Surrogate-model predictions

Crystal & Space group & System & Functional & Result \\
\hline
4H-carborundum & - & complex of a phosphorus atom occupying a carbon lattice site and a molybdenum atom occupying a silicon lattice site & surrogate HSE06 hybrid DFT & binding energy (positive if they attract) (Mo_Si(+1) + P_C(+1) → Mo_Si–P_C(+2)) -0.04 eV \\
wurtzite GaN & P63mc & C on N's site next to Ca on Ga's site & estimated HSE06 hybrid DFT & binding energy (positive if they attract) (C_N(0) + Ca_Ga(-1) → C_N–Ca_Ga(-1)) 0.41 eV \\
indium monophosphide & - & complex of vanadium in an interstitial position and a gallium atom occupying a phosphorus lattice site & estimated HSE06 hybrid DFT & binding energy (positive if they attract) (Ga_P(0) + vanadium_i(+1) → Ga_P–vanadium_i(+1)) 1.79 eV \\
antiferrodistortive strontium titanium trioxide & - & complex of an yttrium atom occupying a titanium lattice site and a boron atom occupying a titanium lattice site & ML-estimated HSE06 hybrid DFT & binding energy (positive if they attract) (B_Ti(-1) + Y_Ti(-1) → B_Ti–Y_Ti(-2)) 0.1 eV \\
tetragonal zirconium(IV) silicate & I4_1/amd, tetragonal & zirconium divacancy & ML-HSE06 hybrid DFT & binding energy (positive if they attract) (Fermi level at mid-gap) -2.66 eV \\
rhombohedral lanthanum aluminium oxide & - & complex of a zinc atom occupying an aluminum lattice site and a tantalum atom occupying a lanthanum lattice site & surrogate HSE06 hybrid DFT & binding energy (positive if they attract) (Ta_La(+1) + Zn_Al(-1) → Ta_La–Zn_Al(0)) 0.42 eV \\
zinc monoxide & - & complex of manganese in an interstitial position and a lithium atom occupying a zinc lattice site & surrogate HSE06 hybrid DFT & binding energy (positive if they attract) (Li_Zn(-1) + Mn_i(+3) → Li_Zn–Mn_i(+2)) 2.5 eV \\
hexagonal germanium(IV) oxide & - & complex of a hafnium atom occupying a germanium lattice site and a calcium atom occupying a germanium lattice site & ML-predicted HSE06 hybrid DFT & binding energy (positive if they attract) (between neutral defects) 0.89 eV \\
aluminium nitride & - & complex of a nitrogen-site vacancy and a phosphorus atom occupying an aluminum lattice site & ML-HSE06 hybrid DFT & binding energy (positive if they attract) (P_Al(-2) + v_N(-1) → P_Al–v_N(-3)) 2.79 eV \\
cubic boron nitride & - & complex of a boron-site vacancy and a bromine atom occupying a nitrogen lattice site & surrogate HSE06 hybrid DFT & binding energy (positive if they attract) (Fermi level at the conduction band's bottom) 3.86 eV \\
hexagonal La2O3 & P-3m1 & Na on La's site next to a vacancy of O & ML-HSE06 hybrid DFT & binding energy (positive if they attract) (Na_La(-2) + v_O(+2) → Na_La–v_O(0)) 0.92 eV \\
gallium monoarsenide & - & complex of a zinc atom occupying a gallium lattice site and a phosphorus atom occupying a gallium lattice site & surrogate HSE06 hybrid DFT & binding energy (positive if they attract) (P_Ga(+2) + Zn_Ga(-1) → P_Ga–Zn_Ga(+1)) 0.62 eV \\
InGaZnO4 & P2/m & Al on Zn's site next to S on O's site, an ordered alloy & ML-estimated HSE06 hybrid DFT & binding energy (positive if they attract) (Al_Zn(+1) + S_O(+4) → Al_Zn–S_O(+5)) -1.69 eV \\
β-trisilicon tetranitride & - & complex of carbon in an interstitial position and an antimony atom occupying a silicon lattice site & surrogate HSE06 hybrid DFT & binding energy (positive if they attract) (Sb_Si(+1) + C_i(0) → Sb_Si–C_i(+1)) 0.46 eV \\
monoclinic zirconium(IV) oxide & P2_1/c, monoclinic & complex of a tungsten atom occupying a zirconium lattice site and a nitrogen atom occupying an oxygen lattice site & ML-HSE06 hybrid DFT & binding energy (positive if they attract) (N_O(-1) + W_Zr(+1) → N_O–W_Zr(0)) 0.75 eV \\
monoclinic hafnium(IV) oxide & P2_1/c, monoclinic & complex of a tungsten atom occupying a hafnium lattice site and a sodium atom occupying a hafnium lattice site & estimated HSE06 hybrid DFT & binding energy (positive if they attract) (Na_Hf(0) + W_Hf(+2) → Na_Hf–W_Hf(+2)) 0.31 eV \\